ML estimates for real and hypothetical materials (not calculations).

Crystal  Space group  Method  Remark  Result
Ca3Ag4Si4  C2/m  ML-r2SCAN  -  unscreened plasma energy (minimum over polarisation directions) 3.55 eV
RaTa2O3(PO4)2  P63mc  ML-r2SCAN  -  me* along c 5.2 mₑ
GaIr₄Sc₂Si₃  #115  ML-r2SCAN  -  reflectance at 650 nm 51.8 %
ordered Sr₀.₅Ca₀.₅GaO  #99  ML-r2SCAN  -  interband ε2 at 5 eV 3.62
Tl2SeF2Cl4  I4/m  ML-r²SCAN+rVV10 shifted to the HSE06 gap  -  n(589 nm) 2.29
C2/m Ni₃Sn₄(100)/R3̄m Sr₂NBr(101̄1) interface  -  ML-r²SCAN+rVV10  -  shortest interfacial contact distance 1.88 Å
Gd₄S₅  #105  ML-r2SCAN  -  magnetization 0.002 T
C₁₁H₁₀Re₂N₂LaO  #2  ML-r²SCAN+rVV10  -  ΔE to next CB (same spin) 0.06 eV
Lu₃Tb(110) surface  #87  ML-r2SCAN  -  isotropic surface stress f (tensile positive) 0.70 N/m
Ac₂Mn₂S₅  #64  ML-r²SCAN+rVV10  -  predicted lowest direct energy gap with spin–orbit effects 1.49 eV
V6Au2Al2C3  P-3m1  ML-r2SCAN  -  interband ε2 at 1.25 eV 32.8
CrNdSe₄  #225  ML-r²SCAN+rVV10  4f moments left out  magnetization M 0.182 Bohr magnetons per atom